{"formula": "BGa", "sg": "No. 12", "xc": "ML-r2SCAN", "resistivity ρ at 300 K [μΩ cm]": 8.0}
{"formula": "ZnGeN2(010) [Pna21] on a V2O5(001) [P21/m] substrate", "xc": "ML-r2SCAN+rVV10 with HSE06 band edges", "VBO (ZnGeN2 relative to V2O5) [eV]": 1.73}
{"formula": "AlGe2InLi2O8", "sg": "No. 8", "xc": "ML-r2SCAN", "r2SCAN-BTE orientationally averaged lattice thermal conductivity at 300 K in the isotopically pure limit [W/(m·K)]": 10.0}
{"formula": "InMn2O6Sb", "sg": "No. 2", "case": "vacancy on the O sublattice", "xc": "ML-DD-RSH-CAM", "remark": "further charges may be stable", "charge-state transition level (0/+) referenced to the VBM [eV]": 2.14}
{"formula": "ZrSiTe contact to PdSe2 monolayer", "xc": "ML-r2SCAN+rVV10", "unrelaxed W_sep [J/m²]": 0.29}
{"formula": "amorphous Al47Y26Hf22Zr5 oxide", "xc": "ML-r2SCAN", "remark": "a learned potential made the glass", "ε(0)": 14.5}
{"formula": "(1 1 -2) MnO32Pb7Ti12 surface", "sg": "No. 8", "xc": "ML-r2SCAN+rVV10", "surface energy per unit area [J/m²]": 0.90}
{"formula": "Sc3Te6Y", "sg": "No. 5", "case": "temperature: 300", "xc": "ML-r2SCAN", "r2SCAN-BTE orientationally averaged lattice thermal conductivity at 300 K in the isotopically pure limit [W/(m·K)]": 2.23}
{"formula": "Ag6P", "sg": "C2/c", "xc": "ML-r2SCAN", "resistivity ρ at 300 K [μΩ cm]": 19.0}
{"formula": "HfZrI8", "sg": "P2/c", "case": "(021) surface", "xc": "ML-r2SCAN", "ionization energy [eV]": 6.50}
{"formula": "ThSiS4", "sg": "I-42d", "xc": "ML-HSE06", "predicted VBM–CBM gap [eV]": 3.20}
{"formula": "CrHf7O28Sr10Ti", "sg": "No. 2", "xc": "ML-r2SCAN", "formation enthalpy [eV atom⁻¹]": -3.50}
{"formula": "Ni4GeSi3", "sg": "Pm", "xc": "ML-PBEsol", "resistivity ρ at 300 K [μΩ cm]": 9.8}
{"formula": "(1 0 0) GaN3Zr4 surface", "sg": "No. 221", "xc": "ML-RPBE", "ΔE_O (RPBE) [eV]": -1.59}
{"formula": "Ag3F8Ti", "sg": "No. 21", "xc": "ML-HSE06", "predicted VBM–CBM gap [eV]": 0.00}
{"formula": "CdMgTe4Zn2", "sg": "No. 1", "xc": "ML-r2SCAN", "formation enthalpy [eV atom⁻¹]": -0.66}
{"formula": "Co(111) [Fm-3m]/Si3N4(10-10) [P63/m] stack", "xc": "ML-r2SCAN+rVV10 with HSE06 band edges", "remark": "this method failed a lab check", "barrier height Φ_Bn [eV]": 3.78}
{"formula": "Cu2DyTa", "sg": "No. 194", "xc": "ML-r2SCAN", "elastic shear modulus [GPa]": 42.6}
{"formula": "AuCa3N2PSr2", "sg": "No. 1", "xc": "ML-HSE06", "predicted VBM–CBM gap [eV]": 0.79}
{"formula": "(1 0 2) GeLaPd4 surface", "sg": "No. 62", "xc": "ML-r2SCAN", "surface energy per unit area [J/m²]": 1.26}
{"formula": "crystalline Ti3CrC4 deposited on a-Al2O3", "xc": "ML-r2SCAN", "remark": "a learned potential made the glass", "rigid work of separation [J/m²]": 1.03}
{"formula": "C3O9Y2", "sg": "No. 199", "case": "Co on the Y site", "xc": "ML-r2SCAN with HSE06 band edges", "remark": "further charges may be stable", "charge-state transition level (−/0) referenced to the VBM [eV]": 2.80}
{"formula": "(0 1 1) Au3Hf surface", "sg": "No. 59", "xc": "ML-r2SCAN+rVV10", "surface energy per unit area [J/m²]": 1.61}
{"formula": "(1 1 1) MgRe2Sb surface", "sg": "No. 225", "xc": "ML-PBEsol", "surface energy per unit area [J/m²]": 0.88}
{"formula": "CuPt2Sc2Zn", "sg": "No. 72", "xc": "ML-r2SCAN", "elastic shear modulus [GPa]": 29.7}
{"formula": "(11-20) Ba2O18Sb3Sr4Y3 surface", "sg": "No. 148", "xc": "ML-r2SCAN", "ionization energy [eV]": 4.64}
{"formula": "F2HgK3P2", "sg": "No. 71", "xc": "ML-HSE06", "predicted VBM–CBM gap [eV]": 0.21}
{"formula": "Ca(O2)2", "sg": "I41/amd", "xc": "ML-r2SCAN+rVV10", "formation enthalpy [eV atom⁻¹]": -1.18}
{"formula": "Pb0.5Ba0.5HfO3/Y0.5Bi0.5Ga0.75Lu0.25O3 interface (substrate: SrZr0.75Sn0.25O3(001))", "xc": "an ML model of a dielectric-dependent hybrid with spin–orbit coupling", "remark": "this method failed a lab check", "CBO (Y0.5Bi0.5Ga0.75Lu0.25O3 relative to Ba0.5Pb0.5HfO3) [eV]": 0.20}
{"formula": "InTi8Nb8Sb7O48", "sg": "P1", "case": "(110) surface", "xc": "ML-r2SCAN", "surface energy per unit area [J/m²]": 0.88}
{"formula": "InTaO4(−111) (wolframite structure) with a Sn(100) overlayer", "xc": "ML-r2SCAN+rVV10", "remark": "this method failed a lab check", "reversible work per unit area to separate the interface into two free surfaces [J/m²]": 0.64}
{"formula": "a-Be0.8Tb0.2O1.1/Si", "xc": "ML-r2SCAN with hybrid band edges", "remark": "a learned potential made the glass; this method failed a lab check; 4f levels left out", "CBO (Be0.8Tb0.2O1.1 relative to Si) [eV]": 2.39}